Estimates for ideal, clean interfaces

formula & functional & remark & result \\
\hline
In(001) (I4/mmm) deposited on SrHfO3(001) (Pnma) & ML-predicted r2SCAN+rVV10 & this method failed a lab check: work of separation & ideal work of separation (W_sep) 0.7 J/m2 \\
V3Si(110) (Pm-3n) deposited on Ag2SiO3(010) (P212121) & ML-predicted r2SCAN+rVV10 & this method failed a lab check: work of separation & ideal work of separation (W_sep) 3.2 J/m2 \\
Sn-terminated 211 MAX-structured Ti2SnC(0001)/Ir(111) interface & ML-predicted r2SCAN+rVV10 & this method has passed no lab check, and failed one on pairs that react & separation work 3.7 J/m2 \\
CuAl(001) (C2/m) deposited on TiB2(10-12) (P6/mmm) & ML-predicted r2SCAN+rVV10 & - & ideal work of separation (W_sep) 3.5 J/m2 \\
NbN(10-10) (P-6m2) deposited on ZrH2(101) (I4/mmm) & ML-predicted r2SCAN+rVV10 & - & ideal work of separation (W_sep) 2.7 J/m2 \\
Au(111) (Fm-3m) deposited on Nb5Ge3(211) (I4/mcm) & ML-predicted r2SCAN+rVV10 & - & ideal work of separation (W_sep) 3.1 J/m2 \\
V5Si3(100) (I4/mcm) deposited on Ag2O3(010) (Fdd2) & ML-predicted r2SCAN+rVV10 & this method failed a lab check: work of separation & ideal work of separation (W_sep) 8.2 J/m2 \\
Ni3P(100) (I-4) deposited on HfMo2(110) (Fd-3m) & ML-predicted r2SCAN+rVV10 & - & ideal work of separation (W_sep) 4.7 J/m2 \\
P4/mmm FePd(001) on F-43m BeS(100) & ML-predicted r2SCAN+rVV10 & this method failed a lab check: work of separation & ideal work of separation (W_sep) 2 J/m2 \\
Cmcm Fe3Al2Si4(010) on R-3m SrNiF6(10-10) & ML-predicted r2SCAN+rVV10 & this method failed a lab check: work of separation & ideal work of separation (W_sep) 3.3 J/m2 \\
LaScO3(111) (Pnma) deposited on LaLuO3(100) (Pnma) & ML-predicted r2SCAN+rVV10 & - & ideal work of separation (W_sep) 1.4 J/m2 \\
MoS2(0001) (R3m) deposited on CaAgAs(10-10) (P-62m) & ML-predicted r2SCAN+rVV10 & - & ideal work of separation (W_sep) 0.6 J/m2 \\
Ti4O5(001) (I4/m) deposited on CaTe(100) (Fm-3m) & ML-predicted r2SCAN+rVV10 & this method failed a lab check: work of separation & ideal work of separation (W_sep) 0.9 J/m2 \\
YB6(111) (Pm-3m) deposited on YPO4(110) (I41/amd) & ML-predicted r2SCAN+rVV10 & this method failed a lab check: work of separation & ideal work of separation (W_sep) 1.1 J/m2 \\
Bi(01-15) (R-3m) deposited on YOF(01-12) (R-3m) & ML-predicted r2SCAN+rVV10 & this method failed a lab check: work of separation & ideal work of separation (W_sep) 0.3 J/m2 \\
Ni3P(100) (I-4) deposited on ZnTe(110) (F-43m) & ML-predicted r2SCAN+rVV10 & this method failed a lab check: work of separation & ideal work of separation (W_sep) 1.3 J/m2 \\
Ca(111) (Fm-3m) deposited on TaVO5(010) (Pnma) & ML-predicted r2SCAN+rVV10 & this method failed a lab check: work of separation & ideal work of separation (W_sep) 2.5 J/m2 \\
PtSn2(110) (Fm-3m) deposited on Co2FeAl(110) (Fm-3m) & ML-predicted r2SCAN+rVV10 & - & ideal work of separation (W_sep) 2.7 J/m2 \\
WB(112) (I41/amd) deposited on V3B4(001) (Immm) & ML-predicted r2SCAN+rVV10 & - & ideal work of separation (W_sep) 5.5 J/m2 \\
I4/mcm W5Si3(100) on Pnnm RuSb2(101) & ML-predicted r2SCAN+rVV10 & this method failed a lab check: work of separation & ideal work of separation (W_sep) 2.5 J/m2 \\
CoAl(100) (Pm-3m) deposited on SnO2(110) (P42/mnm) & ML-predicted r2SCAN+rVV10 & this method failed a lab check: work of separation & ideal work of separation (W_sep) 2.9 J/m2 \\
Ti3AlN(110) (Pm-3m) deposited on KZnF3(100) (Pm-3m) & ML-predicted r2SCAN+rVV10 & this method failed a lab check: work of separation & ideal work of separation (W_sep) 2.5 J/m2 \\
Hf5Te4(110) (I4/m) deposited on ZnGeN2(010) (Pna21) & ML-predicted r2SCAN+rVV10 & this method failed a lab check: work of separation & ideal work of separation (W_sep) 1.7 J/m2 \\
Zr5Si3(10-10) (P63/mcm) deposited on Ge2ON2(100) (Cmc21) & ML-predicted r2SCAN+rVV10 & this method failed a lab check: work of separation & ideal work of separation (W_sep) 4.1 J/m2 \\